Surrogate-model predictions

When hafnium disilicide (021) grown on Zr<sub>5</sub>Si<sub>3</sub>(10-10) is calculated with ML-predicted r2SCAN+rVV10, the work of separation is 3.4 J/m².

When titanium aluminide (001) grown on NdZn(111) is calculated with ML-predicted r2SCAN+rVV10, the work of separation is 3.2 J/m².

We ran ML-predicted r2SCAN+rVV10 on rhodium silicide (110) grown on lead telluride (100) (remark: this method failed a lab check: work of separation) and found that its work of separation is 0.9 J/m².

We ran ML-predicted r2SCAN+rVV10 on the aluminum fluoride (11−20)/antimony(0001) interface (remark: this method failed a lab check: a work of adhesion's change between two substrates) and found that its work of separation is 0.2 J/m².

When LaPb<sub>3</sub>(110) grown on Ca<sub>4</sub>Bi<sub>2</sub>O(001) is calculated with ML-predicted r2SCAN+rVV10 (remark: this method failed a lab check: work of separation), the work of separation is 0.8 J/m².

We ran ML-predicted r2SCAN+rVV10 on zinc germanium nitride (100) grown on calcium tungstate (101) and found that its work of separation is 1.1 J/m².

When P63/mmc Pm(0001) on P42/mnm Ti2N(111) is calculated with ML-predicted r2SCAN+rVV10, the work of separation is 2.8 J/m².

When titanium aluminide (101) grown on CoSn(20-21) is calculated with ML-predicted r2SCAN+rVV10, the work of separation is 3.2 J/m².